{"compound": "orthorhombic tin(II) chloride phosphate (Sn₂(PO₄)Cl)", "space_group": "Ama2", "method": "ML-r2SCAN meta-GGA", "remark": "without LO-TO splitting", "highest Γ-point phonon frequency [1/cm]": 1099}
{"compound": "Na3BiS3", "space_group": "P213", "method": "ML-r2SCAN meta-GGA", "remark": "without LO-TO splitting", "highest Γ-point phonon frequency [1/cm]": 304}
{"compound": "Ir3Li2", "space_group": "P21/m", "method": "ML-r2SCAN meta-GGA", "remark": "without LO-TO splitting", "highest Γ-point phonon frequency [1/cm]": 399}
{"compound": "hexagonal Al1 Cd1 F6 Li1", "space_group": "P6̄c2", "method": "ML-r²SCAN+rVV10", "remark": "without LO-TO splitting", "highest Γ-point phonon frequency [1/cm]": 674}
{"compound": "CaB2TeO6", "space_group": "Cc", "method": "ML-r2SCAN meta-GGA", "remark": "without LO-TO splitting", "highest Γ-point phonon frequency [1/cm]": 1434}
{"compound": "triclinic N4 Nb2 Ni1", "space_group": "P1̄", "method": "ML-r2SCAN meta-GGA", "remark": "without LO-TO splitting", "highest Γ-point phonon frequency [1/cm]": 823}
{"compound": "monoclinic Hf1 Li2 Mg2 O5", "space_group": "C2/m", "method": "ML-HSE06 hybrid DFT", "remark": "without LO-TO splitting", "highest Γ-point phonon frequency [1/cm]": 695}
{"compound": "monoclinic hexaindium heptasulfide (In₆S₇)", "space_group": "P2₁/m", "method": "ML-r2SCAN meta-GGA", "remark": "without LO-TO splitting", "highest Γ-point phonon frequency [1/cm]": 319}
{"compound": "tetragonal Cu1 O4 Rh2", "space_group": "P4", "method": "ML-r²SCAN+U", "remark": "without LO-TO splitting", "highest Γ-point phonon frequency [1/cm]": 627}
{"compound": "tetragonal ordered Cu₃Ge₀.₂₅Si₀.₇₅", "space_group": "P4/mmm", "method": "ML-r2SCAN meta-GGA", "remark": "without LO-TO splitting", "highest Γ-point phonon frequency [1/cm]": 299}
{"compound": "orthorhombic cesium europium bromide (CsEuBr₃)", "space_group": "Pnma", "method": "ML-r²SCAN+rVV10", "remark": "without LO-TO splitting", "highest Γ-point phonon frequency [1/cm]": 163}
{"compound": "rhombohedral I3 N3 O2 Y2 Zr6", "space_group": "R3m", "method": "ML-r2SCAN meta-GGA", "remark": "without LO-TO splitting", "highest Γ-point phonon frequency [1/cm]": 537}